{"compound": "Ni₄SrP₁₂", "space_group": "P4₃32, cubic", "method": "ML-DFT-r2SCAN", "intraband plasma frequency [eV]": 2.07}
{"compound": "Ag₅Ga₄In₆Zn₂Al₃Sr₅", "space_group": "I4/mmm, tetragonal", "method": "ML-DFT-r2SCAN", "intraband plasma frequency [eV]": 4.25}
{"compound": "CaRb₄F₅", "space_group": "I4/m, tetragonal", "method": "ML-DFT-r2SCAN", "intraband plasma frequency [eV]": 1.65}
{"compound": "VNbB₂", "space_group": "Pmc2₁, orthorhombic", "method": "ML-DFT-r2SCAN", "intraband plasma frequency [eV]": 3.52}
{"compound": "SnZn₃Sc₃Ge₂Sb₃", "space_group": "P31m, trigonal", "method": "ML-DFT-r2SCAN", "intraband plasma frequency [eV]": 1.58}
{"compound": "Zn₈ScMgLa", "space_group": "Immm, orthorhombic", "method": "ML-DFT-r2SCAN", "intraband plasma frequency [eV]": 4.21}
{"compound": "Ru₅Pd₂Co₅Cr₂", "space_group": "P4/mmm, tetragonal", "method": "ML-r²SCAN, from the Fermi surface", "mean plasma frequency [eV]": 4.39}
{"compound": "PbAu₃Pd₄", "space_group": "I4/mmm, tetragonal", "method": "ML-DFT-r2SCAN", "intraband plasma frequency [eV]": 4.85}
{"compound": "Y2MnAs3Si4", "space_group": "Pmmn", "method": "ML-DFT-r2SCAN", "intraband plasma frequency [eV]": 3.47}
{"compound": "Pt₇PdSi₂", "space_group": "I4/mmm, tetragonal", "method": "ML-DFT-r2SCAN", "intraband plasma frequency [eV]": 5.13}
{"compound": "Cu₂₇Se₂₀", "space_group": "R3m, rhombohedral", "method": "ML-r²SCAN+rVV10", "intraband plasma frequency [eV]": 1.76}
{"compound": "CaVAu15", "space_group": "P-4m2", "method": "ML-DFT-r2SCAN", "intraband plasma frequency [eV]": 3.74}
{"compound": "Fe2CrNi", "space_group": "F-43m", "method": "ML-DFT-r2SCAN", "intraband plasma frequency [eV]": 4.24}
{"compound": "Ga₅Ni₂Y", "space_group": "Immm, orthorhombic", "method": "ML-DFT-r2SCAN", "intraband plasma frequency [eV]": 5.16}
{"compound": "LaCoAs2", "space_group": "Cmcm", "method": "ML-DFT-r2SCAN", "intraband plasma frequency [eV]": 3.34}
{"compound": "Y₄Sb₃", "space_group": "R3̄m, rhombohedral", "method": "ML-r²SCAN, from the Fermi surface", "mean plasma frequency [eV]": 2.19}